Estimates only: a machine-learned model predicted what each named method would give, and no value below is a calculation or measurement. Some random noise has been added.

The value we adopt for the ML-estimated DFT (r2SCAN) segregation energy (negative when the best interface site is more stable than a site inside the semiconductor) of a substitutional Mg atom at the Cu/Ge(110) interface (remark: an idealized interface) is about -1.4 eV.
For the dopant segregation energy (best interface site relative to the semiconductor interior, negative if the interface is preferred) for Bi substituting for Si at the junction of ZrW2 and Si(111) (remark: an idealized interface), the ML-estimated DFT (r2SCAN) value is -0.99 eV.
Within the ML-estimated DFT (r2SCAN) approximation, the segregation energy (energy change on moving the dopant from inside the semiconductor to its most stable interface site) for the Ti3Rh5 (relaxed from COD 1523696)/Si(110) interface with an interstitial S atom (remark: an idealized interface) takes the value -2.7 eV.
For a cluster of one Bi and three Zn substituted next to a vacancy in diamond cubic Si, the cluster binding energy (isolated neutral vacancy and dopants minus the neutral cluster) at the ML-estimated hybrid DFT (HSE06) level of theory is about 7.4 eV.
Our ML-estimated hybrid DFT (HSE06) estimate of the complex binding energy (sum of the two neutral formation energies minus that of the neutral pair) for the nearest-neighbour configuration of a single Li atom replacing Te and the H-on-Mo substitution in MoTe2 monolayer is 2.0 eV.
In ML-estimated hybrid DFT (HSE06), the binding energy (positive if bound) for neutral pair from neutral constituents associated with a defect pair of barium incorporated on the germanium sublattice and aluminum incorporated on the silicon sublattice in zincblende SiGe (F-43m, cubic, modeled as an ordered alloy) is 0.96 eV.
Method: ML-estimated DFT (r2SCAN); property: interfacial segregation energy; structure: an extra Ta atom between lattice sites where HfSn meets Ge(001) (remark: an idealized interface); value: about -3.65 eV.
The predicted complex binding energy (positive = bound) for neutral pair from neutral constituents for a substitutional Cl dopant neighboring a substitutional O dopant in cubic diamond (C), using ML-estimated hybrid DFT (HSE06), is 6.5 eV.
This section concerns Cu(111) in contact with baddeleyite-structured HfO2(-111) across an interface containing Cl at a dose of 8.0e14 cm^-2 (remark: this method failed a lab check: a work of adhesion's change between two substrates), whose work of separation (relaxed separated slabs minus the joined interface, per unit area, with the impurity on its preferred side) in ML-estimated r²SCAN+rVV10 is 0.6 J/m².
If ML-estimated hybrid DFT (HSE06) is used for a Si substitutional on O neighboring a native O interstitial (Si_O–O_i) in rhombohedral perovskite lanthanum aluminum oxide, the resulting binding energy for neutral defects (> 0 is attractive) is about 4.51 eV.
ML-estimated hybrid DFT (HSE06) | the complex formed by the Zr interstitial and a vanadium-on-Si substitution in zinc-blende SiGe (F-43m, an ordered alloy) | E_bind for neutral pair from neutral constituents (positive if bound) | 1.69 eV
